Approximate values: calculated results with some random noise added.

For a C-for-O substitution paired with an Al-for-Ga substitution in monoclinic Ga2O3 (remark: Al_Ga–C_O(+2) has rearranged away from the named sites; the host may rearrange around Al_Ga–C_O(+2)), approximate HSE06 gives the metastable (2+/+) double donor level below the conduction band as about 1.75 eV.
As for La on Zr's site next to Y on Zr's site in monoclinic ZrO2 (P21/c), the metastable (0/-) acceptor level below the conduction band with approximate HSE06 comes out at about 4.7 eV.
Next is Se on As's site next to a vacancy of As in zinc-blende GaAs (F-43m) (remark: Se_As–v_As can rearrange into a lower defect), where approximate HSE06 puts the metastable (2+/+) double donor level below the conduction band at 1.09 eV.
The approximate HSE06 prediction for the metastable (2-/3-) triple acceptor level below the conduction band of a N-for-O substitution paired with a C-for-O substitution in α-quartz SiO2 (remark: C_O–N_O(-3) may not be converged) is about 1.7 eV.
The metastable (-/2-) double acceptor level below the conduction band obtained with approximate HSE06 for a H interstitial paired with a P-for-Te substitution in ZnTe (F-43m) is 1.09 eV.
The metastable (+/0) donor level below the conduction band obtained with approximate HSE06 for an O-for-N substitution paired with an O-for-N substitution in cubic BN is about 2.43 eV.
Entry for a Ti vacancy in rutile TiO2 (remark: sensitive to the host's soft mode): approximate HSE06 metastable (2-/3-) triple acceptor level below the conduction band = about 2.86 eV.
Within approximate HSE06, the metastable (2+/+) double donor level below the conduction band for Sn on Ga's site next to a vacancy of O in beta-Ga2O3 (C2/m) comes to 2.7 eV.
Our approximate HSE06 estimate of the metastable (0/-) acceptor level below the conduction band for Li on Mg's site next to interstitial H in MgO (Fm-3m) is about 0.32 eV.
The short answer is that the approximate HSE06 metastable (2+/+) double donor level below the conduction band for Y on Ca's site next to interstitial H in CaF2 (Fm-3m) (remark: Y_Ca–H_i(+2) is lower with its parts further apart) is 3.30 eV.
